Rough figures, taken from calculations and perturbed at random

According to approximate HSE06, a single La atom replacing Hf paired with N at a site normally held by O at nearest-neighbour distance in monoclinic HfO2 (remark: the host may rearrange around La_Hf–N_O(+3); La_Hf–N_O(+2) has rearranged away from the named sites; the host may rearrange around La_Hf–N_O(+2)) has a transition level below conduction band (+3/+2) of 4.36 eV.